# Neural-network predictions for known or invented materials

Q: What does ML-r2SCAN with HSE06 band edges give for interstitial Na in Na2V4O11 (C2/m) (remark: further charges may be stable)?
A: The transition level below conduction band (+1/0) is 0.4 eV.

Q: What does ML-r2SCAN give for TiNbRu intermetallic (Cmcm, No. 63)?
A: The cohesive energy is 6.3 eV/atom.

Q: What does ML-r2SCAN give for Gd$_{2}$IrTc intermetallic (P6$_{3}$/mmc, No. 194)?
A: The size of the spin polarisation at Fermi level is 23 %.

Q: What does ML-r2SCAN + SOC give for CaY$_{4}$Si$_{3}$O$_{13}$ (P6$_{3}$, No. 173)?
A: The r2SCAN gap with the coupling is 5.4 eV.